# Values estimated by a neural network for known or invented materials (not first-principles results)

[ML-r2SCAN+rVV10] YZnAg2Se4 (I-4): Drude plasma frequency = 1.8 eV
[ML-DFT (r2SCAN)] Sc3GeCo (Pm-3m): Drude plasma frequency = 2.9 eV
[ML-DFT (r2SCAN)] Co6NaGe6 (C2): Drude plasma frequency = 2.1 eV
[ML-r2SCAN, from the Fermi surface] Rh4NbTi5 (P4/mmm): mean plasma frequency = 4.1 eV
[ML-DFT (r2SCAN)] Nb5Se2 (C2/c): Drude plasma frequency = 2.4 eV
[ML-DFT (r2SCAN)] CuNiEr2 (Amm2): Drude plasma frequency = 4.3 eV
[ML-r2SCAN+rVV10] BiGe2S4 (R-3m): Drude plasma frequency = 2.8 eV
[ML-DFT (r2SCAN)] Mg4Ir2Cu (R-3m): Drude plasma frequency = 4.6 eV
[ML-DFT (r2SCAN)] Y2NiIrTe4 (Amm2): Drude plasma frequency = 2.6 eV
[ML-DFT (r2SCAN)] Ca3La6Ga4Co6Pd2 (P1): Drude plasma frequency = 1.4 eV
[ML-DFT (r2SCAN)] ZnPd2La2 (P4/mbm): Drude plasma frequency = 3.6 eV
[ML-DFT (r2SCAN)] Ga3Ti (Pm-3m): Drude plasma frequency = 6.8 eV
[ML-DFT (r2SCAN)] Cr3P (P6322): Drude plasma frequency = 1.9 eV
[ML-DFT (r2SCAN)] Ag2Zn2Ga7 (C2/m): Drude plasma frequency = 6.5 eV
[ML-DFT (r2SCAN)] SrBa2C6F5 (P-1): Drude plasma frequency = 2.7 eV
[ML-DFT (r2SCAN)] AlGaSc (P4/m): Drude plasma frequency = 3.9 eV